Estimated by a model fitted to DFT

ML-predicted r²SCAN+rVV10 gives orthorhombic Mo<sub>2</sub>C (111) deposited on cubic MgAg (110) a work of separation of 2.63 J/m². ML-predicted r²SCAN+rVV10 predicts that Nb (110)/N-terminated ε-TaN-structured TaN (11−21) (remark: this method has passed no lab check, and failed one on pairs that react) has a work of separation of 3.98 J/m². ML-predicted r²SCAN+rVV10 predicts that NaCl-type ThP (100) deposited on cubic SrTl (110) has a work of separation of 1.08 J/m². ML-predicted r²SCAN+rVV10 gives cubic HfRu (110) deposited on orthorhombic TiSi (001) a work of separation of 3.46 J/m². ML-predicted r²SCAN+rVV10 predicts that antifluorite Ir<sub>2</sub>P (111) deposited on rhombohedral CaCO<sub>3</sub> (0001) (remark: this method failed a lab check: work of separation) has a work of separation of 0.58 J/m². ML-predicted r²SCAN+rVV10 gives V (110)/LiYF<sub>4</sub> (112) (remark: this method failed a lab check: a work of adhesion's change between two substrates) a work of separation of 0.82 J/m². ML-predicted r²SCAN+rVV10 gives hexagonal Nb<sub>3</sub>S<sub>4</sub> (10-10) deposited on tetragonal TaRu (111) a work of separation of 2.52 J/m². ML-predicted r²SCAN+rVV10 gives WC-type ZrTe (11-20) deposited on hexagonal Ru (10-10) a work of separation of 3.13 J/m². ML-predicted r²SCAN+rVV10 gives trigonal Ti<sub>3</sub>O (0001) deposited on hexagonal MoTe<sub>2</sub> (0001) (remark: this method failed a lab check: work of separation) a work of separation of 1.88 J/m². ML-predicted r²SCAN+rVV10 gives tetragonal Ta<sub>2</sub>B (211) deposited on B1 HoS (100) a work of separation of 2.17 J/m². ML-predicted r²SCAN+rVV10 gives Na (110)/rutile-structured GeO<sub>2</sub> (100) (remark: this method failed a lab check: a work of adhesion's change between two substrates) a work of separation of 1.43 J/m². ML-predicted r²SCAN+rVV10 gives C2/m Pt3Si(10-1) on Fm-3m Rh(100) a work of separation of 3.91 J/m². ML-predicted r²SCAN+rVV10 gives P63/mmc Co(0001) on F-43m ZnS(110) (remark: this method failed a lab check: work of separation) a work of separation of 1.56 J/m². ML-predicted r²SCAN+rVV10 gives hexagonal Ti (10-11) deposited on tetragonal MnPd (001) a work of separation of 4.46 J/m². ML-predicted r²SCAN+rVV10 predicts that rhombohedral La<sub>2</sub>GeI<sub>2</sub> (0001) deposited on cubic LiBr (110) has a work of separation of 0.2 J/m². ML-predicted r²SCAN+rVV10 predicts that I4/mmm Y2BiO2(001) on P-6m2 TaN(10-10) has a work of separation of 2.76 J/m².